{"formula": "orthorhombic Mg4SiO6", "sg": "C222", "xc": "ML-r²SCAN, quasi-harmonic to first order", "r2SCAN-calculated average linear thermal expansivity at T = 300 K [ppm/K]": 9.6}
{"formula": "monoclinic Pd7Sn6In2Zn3", "sg": "C2/c", "case": "Zn–Pd antisite pair, charge: 0", "xc": "ML-r2SCAN", "formation energy of a close antisite pair [eV]": 0.45}
{"formula": "orthorhombic SnBi6O12", "sg": "Pmna", "xc": "ML-r2SCAN", "Drude plasma frequency [eV]": 1.09}
{"formula": "monoclinic Mo2B6Rh", "sg": "C2/m", "xc": "ML-r2SCAN", "ΔHf [eV atom⁻¹]": -0.33}
{"formula": "monoclinic V2Zn4O9", "sg": "P21", "case": "As dopant on a vanadium site (As_V)", "xc": "ML-r²SCAN with HSE06 band edges", "remark": "further charges may be stable", "acceptor ionization energy (0/-1) [eV]": 3.59}
{"formula": "trigonal InH2O", "sg": "P3m1", "xc": "ML-r²SCAN+rVV10", "bulk modulus B0 [GPa]": 28.6}
{"formula": "monoclinic Ti4La5O15", "sg": "P21/c", "xc": "ML-r²SCAN+U", "bulk modulus B0 [GPa]": 153}
{"formula": "triclinic ordered Hf0.6Zr0.4S3 (001) surface", "sg": "P-1", "xc": "ML-r²SCAN+D4", "valence band maximum below the vacuum level [eV]": 6.22}
{"formula": "β-Al1.5Ga0.5O3/β-Ga2O3 on β-Al0.25Ga1.75O3(010)", "xc": "an ML model of a dielectric-dependent hybrid with spin–orbit coupling", "remark": "this method failed a lab check", "conduction-band edge of β-Ga2O3 above that of β-Al1.5Ga0.5O3 [eV]": -1.49}
{"formula": "Hf3Ge2SbH", "sg": "Fm-3m", "xc": "ML-HSE06", "estimated VBM–CBM gap [eV]": 0.00}
{"formula": "cubic As23In6", "sg": "Fm-3m", "xc": "ML-r2SCAN", "ΔHf [eV atom⁻¹]": -0.02}
{"formula": "tetragonal TaSnAlO6", "sg": "P42nm", "xc": "ML-r²SCAN+U", "effective mass (holes) [m_e]": 1.79}